Rough figures, taken from calculations and perturbed at random

{"formula": "4H-SiC", "case": "nearest-neighbour pair of an interstitial O atom and interstitial C", "xc": "approximate HSE06", "binding energy for E_F pinned at mid-gap [eV]": 2.87}